{"compound": "K₁₀Na₃Li₂Al₅H₁₈F₁₂", "space_group": "P1̄, #2", "method": "ML-DFT-HSE06", "n": 1.509}
{"compound": "Hf2Fe", "space_group": "I4/mcm", "method": "ML-DFT-r2SCAN", "maximum integrated spin magnetization within an atomic sphere [μB]": 1.26}
{"compound": "cubic Ni₃Ge(100) grown on cubic La(110), lattice match 4", "method": "ML-r²SCAN+rVV10", "V_CPD [eV]": 2.13}
{"compound": "FeAgZn2", "space_group": "R-3m", "method": "ML-DFT-r2SCAN", "ρλ along the most favorable axis [×10⁻¹⁶ Ω m²]": 13.1}